Surrogate-model predictions

When the cubic SrHg(100)/cubic YB₆(110) interface is calculated with ML-r2SCAN+rVV10, the interface separation energy is 2.6 J m⁻².
When the TiSi₂(111) [Fddd]/orthorhombic BaZnF₄(110) interface is calculated with ML-r2SCAN+rVV10 (remark: this method failed a lab check: work of separation), the interface separation energy is 0.7 J m⁻².
When the ilmenite-type CaSnO₃(011̄2)/orthorhombic RuAs₂(001) interface is calculated with ML-r2SCAN+rVV10, the interface separation energy is 1.7 J m⁻².
When the monoclinic Ni₃Sn₄(100)/cementite-type Cr₃C(011) interface is calculated with ML-r2SCAN+rVV10, the interface separation energy is 4.1 J m⁻².
We ran ML-r2SCAN+rVV10 on C2/m CuAl(001) on P4/nmm AgLaOS(102) (remark: this method failed a lab check: work of separation) and found that its interface separation energy is 1.8 J m⁻².
When Pm-3m TiTc(100) on Fm-3m YH2(111) is calculated with ML-r2SCAN+rVV10, the interface separation energy is 2.8 J m⁻².
When the TiO₂(100) [P4₂/mnm]/cubic LaP(100) interface is calculated with ML-r2SCAN+rVV10, the interface separation energy is 0.6 J m⁻².
We ran ML-r2SCAN+rVV10 on the D03 LaMg₃(111)/fluorite-type NiSi₂(110) interface and found that its interface separation energy is 2.4 J m⁻².